Estimated by a model fitted to DFT

Calculations on the first-neighbour pair formed by Te on the O sublattice and the Ti-on-Hf substitution in ferroelectric orthorhombic HfO2 with estimated HSE06 yield a binding energy of the complex formed via Te_O(0) + Ti_Hf(-1) → Te_O–Ti_Hf(-1) of 0.88 eV.
With ML-predicted r²SCAN, we obtain for vanadium interstitial migration in ZrO₂ (No. 14) (monoclinic, charge state +2) a migration barrier of 2.7 eV.
With estimated HSE06, we obtain for one Si atom in place of a host Ga atom in the first coordination shell of a single Lu atom replacing Ga in α-GaN a neutral complex dissociation energy of 0.12 eV.
With surrogate HSE06, we obtain for nitrogen replacing an oxygen atom paired with sulfur on the oxygen site in c-In2O3 a charge-conserving binding energy for N_O(+1) + S_O(+2) → N_O–S_O(+3) of 1.53 eV.
With ML-predicted HSE06, we obtain for Ca on the Si sublattice in the first coordination shell of B substituting for Si in beta-Si3N4 (remark: shallow levels aren't counted) an energy of the 0/-1 transition below the conduction band bottom of 4.62 eV.
Calculations on Mg at a Ge site next to a H atom at an interstitial site in α-quartz GeO2 with estimated HSE06 yield a binding energy (positive if they attract) (Fermi level at the host's own trapped hole's level) of -0.15 eV.
With ML-predicted HSE06 hybrid DFT, we obtain for interstitial Cr next to interstitial vanadium (V, which isn't a vacancy) in MgO (Fm-3m) (remark: shallow levels aren't counted) a (2+/+) defect level above the top of the valence band of 4.32 eV.
Calculations on a N atom occupying an O site paired with an extra, interstitial Co atom in HfSiO4 (I41/amd) with ML-predicted HSE06 yield a binding energy at E_F = the valence band's top of -3.5 eV.
Calculations on the Te_O-Zn_Al complex in theta-Al2O3 (C2/m) with ML-estimated HSE06 yield a binding energy (attraction positive) for Te_O(+3) + Zn_Al(0) → Te_O–Zn_Al(+3) of 2.91 eV.
With ML-predicted HSE06, we obtain for the In_Zn-Sb_Zn complex in ZnTe (F-43m) (remark: shallow levels aren't counted) a ε(+2/+1) − E_V of 0.96 eV.
Calculations on a P atom occupying a Si site paired with Ta replacing a C atom in zinc-blende SiC with ML-estimated HSE06 yield a binding energy (positive if they attract) (Fermi level at the conduction band's bottom) of 0.26 eV.
With surrogate HSE06, we obtain for interstitial Si diffusion in TiO2 (P42/mnm) (rutile, charge +2) a hopping barrier for long-range diffusion of 1.21 eV.